Q: What does ML-DFT-r2SCAN give for ThFeCH in P42/mmc?
A: The electron-phonon resistivity at 300 K is 36.1 uOhm cm.